compound & method & density [g/cm^3] \\
\hline
amorphous Al31Si26Mg24Sc19 oxide & an ML model of a learned potential & 2.9 \\
44.8Ta$_2$O$_5$·40SiO$_2$·15.2Sc$_2$O$_3$ glass & an ML model of a learned potential & 5.4 \\
Ge$_{35}$As$_{20}$Se$_{45}$ glass & an ML model of a learned potential & 4.5 \\
48.1Y$_2$O$_3$·38.5SiO$_2$·13.3TiO$_2$ glass & an ML model of a learned potential & 4.4 \\